Values estimated by a neural network for possibly hypothetical materials

At the ML-r²SCAN+SOC level, Ba3Ga2Se6 (space group C2/c) shows a spin-splitting energy ΔE (VB) of 0.00 meV.
According to ML-r²SCAN+U, Ag3CoO3 (space group C2221, No. 20) has a hole DOS effective mass of 3.29 m0.